La5Zn3Sn3Sb5 in R-3, No. 148
functional: ML-DFT (r2SCAN)
bulk elastic modulus: 57 GPa